formula & functional & remark & W$_{sep}$ [J m-2] \\
\hline
R$\bar{3}$m CdCN$_{2}$(01$\bar{1}$2) deposited on Cmcm Ta$_{3}$N$_{5}$(110) & ML-r²SCAN+rVV10 & this method failed a lab check & 1.2 \\